# ML estimates for known or invented materials (not simulated directly)

Calculations on Bi(0001) on ZnO(11−20) (wurtzite structure) with ML-r²SCAN+rVV10 (remark: this method failed a lab check) yield a Young–Dupré contact angle of 42 deg.
With ML-r2SCAN meta-GGA, we obtain for monoclinic Ca3GeN3H (C2/c) a volume per atom of 14 A^3/atom.
Calculations on tetragonal Zn3Ca2As2O2 (I4/mmm) with ML-r2SCAN meta-GGA yield a m* (hole polaron) of 0.7 m_e.
Calculations on La6BiSi2 (P-62m) with ML-r2SCAN meta-GGA yield a C_abs/V of a small sphere in water (400–700 nm) of 17 μm²/μm³.
With ML-r2SCAN meta-GGA, we obtain for Ba3Gd2Sc4O12 (P1) a predicted rate of change of the minimum vertical gap with the natural logarithm of volume of -1.1 eV.
With ML-r²SCAN+rVV10 shifted to the HSE06 gap, we obtain for C2H3CuN4In (P21/c) a n(0) of 1.9.
With ML-r2SCAN meta-GGA, we obtain for Sc4FePd2In (R-3m) an elastic tensor component C11 of 147 GPa.
Calculations on La2MnIn7Ir3Rh (P1) with ML-r2SCAN meta-GGA yield a B of 98 GPa.
Calculations on orthorhombic ZnTeS3 (Pnma) with ML-r²SCAN+rVV10 yield a volume per atom of 22 A^3/atom.
Calculations on Zn4TeSe2S (I-42m) with ML-r²SCAN+rVV10 and r²SCAN yield an elastic tensor component C66 of 38 GPa.
Calculations on orthorhombic MnHf (Pmma) with ML-r2SCAN meta-GGA yield an imaginary dielectric function ε_2 (interband only) at 1.25 eV of 30.
Calculations on La4Hf4Mg2Ti4Si3Ir3 (P63/mmc) with ML-r2SCAN meta-GGA yield a Θ_D of 292 K.
With ML-r2SCAN meta-GGA, we obtain for monoclinic ordered MgGa0.5In1.5 (Cm) a lowest plasma frequency ω_p of 6.7 eV.
With ML-r²SCAN+rVV10, we obtain for orthorhombic ZnHf4S2 (Cmcm) an elastic tensor component C11 of 204 GPa.
With ML-r2SCAN meta-GGA, we obtain for trigonal TcNaRbF6 (P-31c) an atomization energy per atom of 4.3 eV/atom.
With ML-r2SCAN meta-GGA, we obtain for Mg9SiTi2 (P4/mmm) a Θ_D of 453 K.
Calculations on Sr2NiGe (R3m) with ML-r²SCAN+rVV10 yield a real part of the dielectric function at 633 nm of -4.
With ML-r²SCAN+rVV10 shifted to the HSE06 gap, we obtain for orthorhombic Ca2Rb2O3 (Pnma) a birefringence value (Δn) at λ = 589 nm of 0.019.
Calculations on rhombohedral TaHfB2N (R3m) with ML-r2SCAN meta-GGA yield an atomization energy per atom of 7.5 eV/atom.
Calculations on tetragonal AgNi7Cu3La7 (P4/mmm) with ML-r2SCAN meta-GGA yield an imaginary dielectric function ε_2 (interband only) at 0.5 eV of 73.
With ML-r²SCAN+rVV10, we obtain for monoclinic Ag4Zr2Te3S3 (Cm) an isochoric specific heat capacity (298 K) of 0.26 J/(g K).
With ML-r2SCAN meta-GGA, we obtain for tetragonal ZnPdLaGe2 (I-4m2) a 633 nm reflectance of 50 %.
With ML-r²SCAN shifted to the HSE06 gap, we obtain for monoclinic C16H17NO4 (P2_1) a direct absorption edge (α = 1 μm⁻¹) of 4.5 eV.
With ML-r²SCAN+rVV10, we obtain for monoclinic AgNdCl4 (C2/c) an atomization energy per atom of 4.2 eV/atom.